Estimates, from a fitted model

# ML-estimated bulk modulus K [GPa]; ML-estimated ΔH_f [eV per atom]; ML-estimated heat conductivity [W/(m K)]
Y(BO2)3, 155, -3.08, 7.7
orthorhombic La3Sb5 (Cmcm), 56, -1.08, 5.7
Ho2Hf4N6C, 217, -1.83, 13.1
CaTa2Pb3O9, 88, -2.43, 1.27
CoMnBSn, 151, -0.19, 14.7
ZnCoSO, 79, -1.09, 4.51
GeB3, 141, -0.03, 35.1
Ba7Na2O20, 62, -1.86, 1.07
Sr0.92Ni4Sn4.45Sb7.55, 82, -0.28, 13.4
Ca0.1Eu0.9Pd3B0.32, 131, -0.66, 18.7
Ce0.57Y0.43, 26.8, -0.06, 7.9
Li0.4Lu0.6, 35.2, -0.01, 18.8
LuSnAu2, 110, -0.67, 27.3
ScAsO4, 175, -2.58, 9.3
Tm3TlSb4, 61, -0.85, 12.7
Sr3GeI3Br3Cl4, 21.5, -1.87, 0.390
YTa4Co, 157, -0.08, 7.5
MgTePbO6, 139, -1.55, 9.0
NaCo3, 93, 0.13, 28.6
TmN2, 178, -1.20, 12.4
MnAgSb, 53, -0.08, 1.66
AgCl2, 26.0, -0.47, 0.78
Sm6Mn2Pd6O23, 185, -2.19, 2.96
ZnSb2, 44.8, -0.12, 4.01